# Surrogate-model predictions for real and hypothetical materials

ML-r2SCAN run on LiEu3SiO4Cl3 (Pmna, no. 53) finished: incompressibility = 56 GPa
ML-r2SCAN run on intermetallic Mg3Pd4Zn (I4/mmm, no. 139) finished: incompressibility = 116 GPa
ML-r2SCAN+rVV10 run on Zr3Te4Se2 (P3m1, no. 156) finished: incompressibility = 28.7 GPa
ML-r2SCAN+rVV10 run on Cu3Ge3Sb3Te7 (R3m) finished: incompressibility = 49.0 GPa